Surrogate-model predictions for materials that may not exist (not first-principles results).

Within ML-r2SCAN meta-GGA, PdB2 [P6/mmm] (remark: without LO-TO splitting) is found to have a top optical phonon of 879 cm⁻¹.
Within ML-r²SCAN+rVV10, BiBS3 [R-3] (remark: without LO-TO splitting) is found to have a top optical phonon of 849 cm⁻¹.
Cu2MgHfO4 [P2/m] was studied in ML-r2SCAN meta-GGA (remark: without LO-TO splitting), where its top optical phonon equals 756 cm⁻¹.
PdSbF6 [P-1] was studied in ML-r2SCAN meta-GGA (remark: without LO-TO splitting), where its top optical phonon equals 616 cm⁻¹.
Within ML-r²SCANh, AgBiZnF6 [P1] (remark: without LO-TO splitting) is found to have a top optical phonon of 478 cm⁻¹.
triclinic Ca2MnO10PaPb2Se [P-1] was studied in ML-r²SCAN+U (remark: without LO-TO splitting), where its top optical phonon equals 736 cm⁻¹.
Within ML-r²SCAN+rVV10, orthorhombic CdS3Zn2 [Fdd2] (remark: without LO-TO splitting) is found to have a top optical phonon of 334 cm⁻¹.
orthorhombic Y3O3F6·H2O [Cmm2] was studied in ML-r²SCANh (remark: without LO-TO splitting), where its top optical phonon equals 3775 cm⁻¹.